ZnCdSe (Zn content 56.25%)/Cd0.125Mg0.875S0.625Se0.375, (001) orientation, at the in-plane lattice constant of Zn0.625Cd0.375Se / ML-HSE06 + SOC (remark: this method failed a lab check) / conduction band offset of Cd0.125Mg0.875S0.625Se0.375 with respect to Zn0.5625Cd0.4375Se: 0.77 eV
GaAsSb (Sb content 37.5%)/AlGaAs (Al content 18.75%), (001) orientation, at the in-plane lattice constant of In0.875Al0.125As / ML-HSE06 + SOC (remark: this method failed a lab check) / conduction band offset of Al0.1875Ga0.8125As with respect to GaAs0.625Sb0.375: 0.03 eV
In0.625Al0.25Ga0.125As/InAlAs (In content 68.75%), (001) orientation, at the in-plane lattice constant of In0.81Al0.19As / ML-HSE06 + SOC (remark: this method failed a lab check) / conduction band offset of In0.6875Al0.3125As with respect to In0.625Al0.25Ga0.125As: 0.08 eV
AlAs0.4375Sb0.5625/In0.375Al0.625As0.125P0.875 on GaAs(001) / ML-HSE06 + SOC (remark: this method failed a lab check) / conduction band offset of In0.375Al0.625As0.125P0.875 with respect to AlAs0.4375Sb0.5625: 0.03 eV
In0.3125Al0.4375Ga0.25N/In0.25Al0.75N on GaN(10−10) / ML-HSE06 + SOC (remark: this method failed a lab check) / conduction band offset of In0.25Al0.75N with respect to In0.3125Al0.4375Ga0.25N: 0.42 eV
In0.25Ga0.75As0.625Sb0.375/InAlP (In content 81.25%), (001) orientation, at the in-plane lattice constant of In0.875Al0.125As / ML-HSE06 + SOC (remark: this method failed a lab check) / conduction band offset of In0.8125Al0.1875P with respect to In0.25Ga0.75As0.625Sb0.375: 0.37 eV
CdS/In0.5Al0.375Ga0.125As, (001) orientation, at the in-plane lattice constant of InP / ML-HSE06 + SOC (remark: this method failed a lab check) / conduction band offset of In0.5Al0.375Ga0.125As with respect to CdS: 0.34 eV
InGaN (In content 31.25%)/In0.0625Al0.625Ga0.3125N, (0001) orientation, at the in-plane lattice constant of ZnO / ML-HSE06 + SOC (remark: this method failed a lab check) / conduction band offset of In0.0625Al0.625Ga0.3125N with respect to In0.3125Ga0.6875N: 1.31 eV